Estimated by a model fitted to DFT

Task: estimate the surrogate r2SCAN+rVV10 result for hexagonal Co (10-10) with a tetragonal YSi₂ (001) overlayer.
Answer: ideal work of separation (W_sep) 3.67 J m-2

Task: estimate the surrogate r2SCAN+rVV10 result for tetragonal ZrO₂ (001) with a CaHI (001) overlayer.
Answer: ideal work of separation (W_sep) 0.24 J m-2

Task: estimate the surrogate r2SCAN+rVV10 result for KLaS₂ (0001) with a KF (100) overlayer.
Answer: ideal work of separation (W_sep) 0.27 J m-2

Q: What does surrogate r2SCAN+rVV10 give for monoclinic BiVO₄ (010) with a Ta₃Al₂C (100) overlayer (remark: this method failed a lab check: work of separation)?
A: The ideal work of separation (W_sep) is 2.45 J m-2.

Task: estimate the surrogate r2SCAN+rVV10 result for ε-GaSe (0001) with a WSi₂ (110) overlayer (remark: this method failed a lab check: work of separation).
Answer: ideal work of separation (W_sep) 0.53 J m-2

Q: What does surrogate r2SCAN+rVV10 give for P4/mcc NbTe4(100) on P-3m1 SrMg2N2(0001) (remark: this method failed a lab check: work of separation)?
A: The ideal work of separation (W_sep) is 0.64 J m-2.

Task: estimate the surrogate r2SCAN+rVV10 result for triclinic HfZrO₄ (001) [baddeleyite (001)] with a Mn₃Ga (001) overlayer (remark: this method failed a lab check: work of separation).
Answer: ideal work of separation (W_sep) 2 J m-2

Task: estimate the surrogate r2SCAN+rVV10 result for P63/mmc Ta3AlC2(0001) on Fm-3m Ca(111).
Answer: ideal work of separation (W_sep) 2.7 J m-2

Q: What does surrogate r2SCAN+rVV10 give for perovskite CaSnO₃ (100) with a KMgF₃ (110) overlayer?
A: The ideal work of separation (W_sep) is 2.14 J m-2.

Q: What does surrogate r2SCAN+rVV10 give for LuN (100) with a Cu₂GeTe₃ (010) overlayer (remark: this method failed a lab check: work of separation)?
A: The ideal work of separation (W_sep) is 0.67 J m-2.

Task: estimate the surrogate r2SCAN+rVV10 result for ZrCoBi (110) with a ZrB₁₂ (110) overlayer (remark: this method failed a lab check: work of separation).
Answer: ideal work of separation (W_sep) 3.1 J m-2

Q: What does surrogate r2SCAN+rVV10 give for NiGe (011) with a VB (001) overlayer?
A: The ideal work of separation (W_sep) is 3.16 J m-2.

Q: What does surrogate r2SCAN+rVV10 give for Pm-3n Mo3Si(100) on P6/mmm HfB2(11-20)?
A: The ideal work of separation (W_sep) is 5.05 J m-2.

Q: What does surrogate r2SCAN+rVV10 give for I4/mmm Y2BiO2(101) on P63/mmc Tm(0001)?
A: The ideal work of separation (W_sep) is 2.28 J m-2.

Task: estimate the surrogate r2SCAN+rVV10 result for Ca₄P₂O (001) with a PrMg₂ (100) overlayer (remark: this method failed a lab check: work of separation).
Answer: ideal work of separation (W_sep) 1.29 J m-2

Task: estimate the surrogate r2SCAN+rVV10 result for Ni₃B (001) with an YCu₅ (10-10) overlayer.
Answer: ideal work of separation (W_sep) 3.86 J m-2

Q: What does surrogate r2SCAN+rVV10 give for Ba₂ZnAs₂ (010) with a SrCN₂ (01-12) overlayer?
A: The ideal work of separation (W_sep) is 0.5 J m-2.

Q: What does surrogate r2SCAN+rVV10 give for YPt₃ (100) with a MoB₂ (01-12) overlayer?
A: The ideal work of separation (W_sep) is 4.3 J m-2.

Task: estimate the surrogate r2SCAN+rVV10 result for IrGe₄ (10-11) with a LaPd₃ (110) overlayer.
Answer: ideal work of separation (W_sep) 2.85 J m-2

Task: estimate the surrogate r2SCAN+rVV10 result for TiGa₃ (001) with a LaSb (100) overlayer.
Answer: ideal work of separation (W_sep) 1.54 J m-2

Q: What does surrogate r2SCAN+rVV10 give for R-3c NdAlO3(10-14) on P-4m2 HgCdTe2(112) [zincblende (110)]?
A: The ideal work of separation (W_sep) is 0.47 J m-2.

Q: What does surrogate r2SCAN+rVV10 give for SnO₂ (101) with a MnPt (101) overlayer (remark: this method failed a lab check: work of separation)?
A: The ideal work of separation (W_sep) is 2.47 J m-2.

Q: What does surrogate r2SCAN+rVV10 give for Os (0001) deposited on OsO₂ (101) (rutile type) (remark: this method has passed no lab check, and failed one on pairs that react)?
A: The separation work is 3.18 J m-2.

Q: What does surrogate r2SCAN+rVV10 give for Pnma TiB(210) on I4/mcm Ta2B(101)?
A: The ideal work of separation (W_sep) is 4.57 J m-2.